Output of a DFT surrogate for possibly hypothetical materials.

tetragonal thallium nickel sulfide TlNi$_4$S$_3$(001) (space group #123) by ML-r2SCAN → work function 3.26 eV
K4UO2(PO4)2 (space group P42/nmc) by ML-HSE06 → high-frequency dielectric constant 2.53